Predictions of a model fitted to DFT for possibly hypothetical materials (not simulated directly).

With ML-DFT-r2SCAN, we obtain for Ba8IrFe2Ag (Cmmm) a best-axis ρλ of 50 ×10⁻¹⁶ Ω m². Calculations on the (101) AgMg2AlSe4 surface (I-42m) with ML-DFT-r2SCAN yield an isotropic surface stress f (tensile positive) of -0.1 N/m. With ML-DFT-r2SCAN, we obtain for Na2TaSbO6 (Fm-3m) a cohesion energy of 5.3 eV/atom. With ML-DFT-r2SCAN, we obtain for K3MnTeH6Cl3O8 (R-3c) a dE_g/dP of -15 meV/GPa.